Note: every value here is a machine-learned estimate of the named method's result; none was calculated or measured. Some random noise has been added.

The best-site segregation energy obtained with surrogate r2SCAN meta-GGA for the zinc interstitial in the interfacial region of V3Ge/Si(110) (remark: an idealized interface) is -2.3 eV.
Note on the Se_Si substitutional defect at the interface of Ga on Si(111) (remark: an idealized interface): segregation energy (final minus initial energy as the dopant leaves the semiconductor interior for the best interface site) with surrogate r2SCAN meta-GGA is about -2.07 eV.
[surrogate r2SCAN meta-GGA] The interface segregation energy (referenced to the dopant inside the semiconductor, negative if the best interface site attracts it) for an interstitial molybdenum atom in the interfacial region of Ca0.8Ge0.2O1.2/SiGe(100) (remark: an idealized interface; a learned potential made the glass) is -0.3 eV.
Method: surrogate r2SCAN meta-GGA; property: interfacial dopant segregation energy; structure: magnesium substituting for Si at the boundary between SiGe(110) and a film of Au5Sn (remark: an idealized interface); value: -1.84 eV.
Result for the carbon-on-Si substitution at the buried interface of Hf3Si2 (U3Si2 type)-covered Si(100) (remark: an idealized interface), surrogate r2SCAN meta-GGA level, interface segregation energy (lowest-energy interface site minus semiconductor bulk site): -0.8 eV.
Within surrogate r2SCAN meta-GGA, the bulk-to-interface transfer energy (dopant energy at the best interface site minus that in the semiconductor) for an extra nitrogen atom between lattice sites at an interface site in the CaGe/Si(110) stack (remark: an idealized interface) comes to -2.59 eV.
Q: What is the surrogate r2SCAN meta-GGA energy of segregation (dopant at the optimal interface site minus dopant in the semiconductor) for an interstitial nickel atom at the Sr5Ge3/Si(110) interface (remark: an idealized interface)? A: -1.7 eV.
Surrogate r2SCAN meta-GGA puts the interface segregation energy (referenced to the dopant inside the semiconductor, negative if the best interface site attracts it) for the Co_i defect located at the Si(100)/Nb (bcc) boundary (remark: an idealized interface) at -2.7 eV.
